compound  symmetry  functional  E_f [eV atom⁻¹]
Ca3GeSe3S  P2_1  ML-HSE06+D3  -1.75
PbHg2K3Br8Cl  P1  ML-r2SCAN+rVV10  -1.25
BiInSe2  R3m  ML-HSE06+D3  -0.39
VBa2O4  P2_1/c  ML-r2SCAN+U  -3.00
C3H8N4O2  P21  ML-r2SCAN+rVV10  -0.34
C16H13N3  P-1  ML-r2SCAN+rVV10  0.05
Sc4CSe2  Cmmm  ML-r2SCAN  -1.30
Y5Ge4Se14  P-1  ML-r2SCAN+rVV10  -1.28
MnVP  Pnma  ML-r2SCAN  -0.76
RhCoHfSc  F-43m  ML-r2SCAN  -0.69
Na2VCl6  P-3  ML-r2SCAN+rVV10  -1.71
Li3Ca2ZrScIn2  Cm  ML-PBEsol  -0.18